Ni2FeSb (Fm-3m)
functional: ML-r2SCAN
shear modulus: 30 GPa

Ag2InGeS4 (I-4)
functional: ML-r2SCAN
shear modulus: 11 GPa

Ra3LaPa3B4O18 (Fd-3m)
functional: ML-PBEsol
shear modulus: 55 GPa

Mn4Nb3Co6 (R-3m)
functional: ML-r2SCAN
shear modulus: 88 GPa

Lu12CoNb3O28 (P1)
functional: ML-r2SCAN
shear modulus: 78 GPa

ordered Ba0.5Ca0.5Au2F8 (I422)
functional: ML-r2SCAN
shear modulus: 13 GPa

C9H8O (P2_1/c)
functional: ML-r2SCAN+rVV10
shear modulus: 6 GPa

CsMg4Nb5WO20 (P-1)
functional: ML-r2SCAN
shear modulus: 30 GPa

CaSc2O (R-3m)
functional: ML-r2SCAN
shear modulus: 31 GPa

Ag6Au5Sn (Immm)
functional: ML-r2SCAN
shear modulus: 23 GPa

SrMo2O2(P2O7)2 (P2_1/c)
functional: ML-r2SCAN+U
shear modulus: 38 GPa

BaZr2Rh3 (P-3m1)
functional: ML-PBEsol
shear modulus: 29 GPa

CaNi4Si2 (P42/mnm)
functional: ML-r2SCAN
shear modulus: 69 GPa

Ca2TiZrAs4 (P2/m)
functional: ML-r2SCAN
shear modulus: 50 GPa

Gd7NbAs8O28 (P1)
functional: ML-r2SCAN
shear modulus: 38 GPa

Sm2VO5 (Pnma)
functional: ML-r2SCAN+U
shear modulus: 63 GPa

PdRe2O8 (P-3)
functional: ML-r2SCAN+U
shear modulus: 13 GPa

Sc2Si4B8PdRh12 (P3m1)
functional: ML-r2SCAN
shear modulus: 92 GPa

LiCuO2 (P-1)
functional: ML-r2SCAN+U
shear modulus: 44 GPa

KCr3S6 (P-3m1)
functional: ML-r2SCAN
shear modulus: 17 GPa

HfTi2GeN (Cmcm)
functional: ML-r2SCAN
shear modulus: 103 GPa

Na2BeGeO4 (R3)
functional: ML-r2SCAN
shear modulus: 46 GPa

La16TaZn8Fe7C8 (P4/mmm)
functional: ML-r2SCAN
shear modulus: 35 GPa

Ca3GaAs3 (Pnma)
functional: ML-r2SCAN
shear modulus: 32 GPa